Output of a DFT surrogate for known or invented materials (not first-principles results)

formula	space group	method	static dielectric constant ε0
orthorhombic WBi6O12	P212121, no. 19	ML-r²SCANh	41.9
ScNi3O6	P6322	ML-r²SCANh	14.1